Compound; Symmetry; System; Functional; Remark; Result
HfSb; P63/mmc; (21-30) surface; an ML model of the study of adsorption in HSE06 (starting from r2SCAN's structures); -; HSE06 ΔE_ads(H) -1.05 eV
Ti4BiGd3O14; No. 4; -; ML-r2SCAN+U+rVV10; -; electron band mass 2.9 m_e
Cu2(OH)3F; P21/m; -; ML-r2SCAN+rVV10; -; mh 4.7 m_e
Zn2SeS; No. 160; -; ML-r2SCAN+rVV10; without LO-TO splitting; highest optical phonon frequency at Γ 309 cm-1
CoZnYO4; No. 194; -; ML-r2SCAN+U and HSE06; -; high-frequency dielectric constant ε∞ 4.44
CuScCaTe2S; No. 63; Cu diffusing interstitially, ion charge: 1, path: the easiest; ML-r2SCAN on a learned potential's paths; -; migration barrier 0.27 eV
Zn4KAs2Sb; No. 4; -; ML-DFT (r2SCAN); -; ε∞ (r2SCAN) 12.8
Au3WCu3GaCa; No. 111; -; ML-DFT (r2SCAN); -; ωp 3.78 eV
ZnNi14Mn; No. 38; -; ML-DFT (r2SCAN); -; predicted VBM–CBM gap 0.00 eV
In0.625Al0.375As0.4375Sb0.5625–In0.1875Ga0.8125As0.375Sb0.625 heterointerface on a (001) GaSb substrate; -; -; ML-HSE06 with spin–orbit coupling; this method failed a lab check; conduction-band offset (second layer minus the first layer) -0.29 eV
NiSn(110) surface; No. 63; -; ML-DFT (r2SCAN); -; vacuum work function 4.48 eV
PdRhSn6; P-1; -; ML-DFT (r2SCAN); without LO-TO splitting; highest optical phonon frequency at Γ 189 cm-1